Machine-learning estimates, not calculations

crystal & method & remark & work of separation [J/m²] \\
\hline
Pm-3m Ti3AlC(111) on Pm-3m Ti3InN(110) & ML-estimated r2SCAN+rVV10 & - & 4.4 \\
rock salt-type KCl(110) covered by Ni(111) & ML-estimated r2SCAN+rVV10 & this method failed a lab check: a work of adhesion's change between two substrates & 0.6 \\
NaCl-type InTe(100)/orthorhombic Zr$_3$AlN(001) stack & ML-estimated r2SCAN+rVV10 & - & 2.2 \\
cubic HoTl(110)/hexagonal WC(11$\bar{2}$0) stack & ML-estimated r2SCAN+rVV10 & - & 3.6 \\
face-centered cubic Al(111)/rhombohedral TlBiS$_2$(0001) stack & ML-estimated r2SCAN+rVV10 & this method failed a lab check: work of separation & 0.4 \\
hexagonal VB$_2$(10$\bar{1}$1)/hexagonal YSi$_2$(11$\bar{2}$0) stack & ML-estimated r2SCAN+rVV10 & - & 2.2 \\
Pnma Ir3Si4(100) on Fm-3m VN(100) & ML-estimated r2SCAN+rVV10 & - & 2 \\
CdI2-type PdTe$_2$(0001)/cubic PbS(100) stack & ML-estimated r2SCAN+rVV10 & this method failed a lab check: work of separation & 0.4 \\
P6/mmm YCu5(10-10) on Pna21 MgSiN2(100) & ML-estimated r2SCAN+rVV10 & this method failed a lab check: work of separation & 2.7 \\
Pmmn TaNi3(100) on P6222 NbGe2(10-10) & ML-estimated r2SCAN+rVV10 & - & 3.7 \\
cubic perovskite SrMnO$_3$(100)/tetragonal Zr$_3$GeO$_8$(001) stack & ML-estimated r2SCAN+rVV10 & - & 1.8 \\
cubic Laves phase LuIr$_2$(110)/tetragonal BaMoO$_4$(112) stack & ML-estimated r2SCAN+rVV10 & this method failed a lab check: work of separation & 1.3 \\
rhombohedral LiPb(11$\bar{2}$0)/tetragonal Nb$_3$Si(100) stack & ML-estimated r2SCAN+rVV10 & - & 2.1 \\
hexagonal MnAs(10$\bar{1}$0)/orthorhombic Sb$_2$S$_3$(100) stack & ML-estimated r2SCAN+rVV10 & this method failed a lab check: work of separation & 0.6 \\
Fm-3m Al(110) on Ibam Na3AgO2(011) & ML-estimated r2SCAN+rVV10 & this method failed a lab check: work of separation & 1.3 \\
I4/m Nb5Se4(110) on P6/mmm TaB2(10-12) & ML-estimated r2SCAN+rVV10 & - & 2 \\
B2 TbZn(110)/tetragonal Ta$_2$Ni(101) stack & ML-estimated r2SCAN+rVV10 & - & 3.4 \\
cubic LaNi$_2$(100)/monoclinic ZrTe$_3$(001) stack & ML-estimated r2SCAN+rVV10 & - & 1.8 \\
P63/mcm Y5Ge3(10-10) on P4/mmm BaNb4O6(001) & ML-estimated r2SCAN+rVV10 & - & 2.2 \\
cubic ScPdSb(100)/cubic InAs(110) stack & ML-estimated r2SCAN+rVV10 & - & 1.1 \\
AlB2-type YbSi$_2$(10$\bar{1}$1)/orthorhombic Ag$_3$Sn(001) stack & ML-estimated r2SCAN+rVV10 & - & 1.4 \\
Fd-3m Si(110) on P4/nmm WO3(001) & ML-estimated r2SCAN+rVV10 & - & 1.6 \\
Ba(110) on NiGe(011) (MnP structure) & ML-estimated r2SCAN+rVV10 & this method has passed no lab check, and failed one on pairs that react & 2.1 \\
orthorhombic perovskite-type CaSnO$_3$(001) covered by CoAl(110) & ML-estimated r2SCAN+rVV10 & this method failed a lab check: a work of adhesion's change between two substrates & 2.4 \\
cubic Mo$_3$Si(110)/cubic ErNiSb(110) stack & ML-estimated r2SCAN+rVV10 & this method failed a lab check: work of separation & 3.1 \\
face-centered cubic Al(110)/cubic ScAl$_3$(100) stack & ML-estimated r2SCAN+rVV10 & - & 2 \\
B1 MgO(100)/t-ZrO$_2$(001) stack & ML-estimated r2SCAN+rVV10 & - & 0.7 \\
rutile-type IrO$_2$(100)/NaCl-type InTe(100) stack & ML-estimated r2SCAN+rVV10 & - & 1.6 \\
Pca21 HfO2(100) on Fm-3m KCl(100) & ML-estimated r2SCAN+rVV10 & - & 0.5 \\
Pnma InSbS3(001) on Pnma MoO3(100) & ML-estimated r2SCAN+rVV10 & - & 0.2 \\
tetragonal Mo$_5$Si$_3$(100)/cubic MgAu(110) stack & ML-estimated r2SCAN+rVV10 & - & 2.7 \\
hexagonal MoSe$_2$(0001)/cubic CdF$_2$(111) stack & ML-estimated r2SCAN+rVV10 & - & 0.3 \\